compound	symmetry	case	functional	CBM depth below vacuum [eV]
Mg2O2	C2/m	(001) surface, from the bulk band edges	ML-hybrid DFT (HSE06)	0.62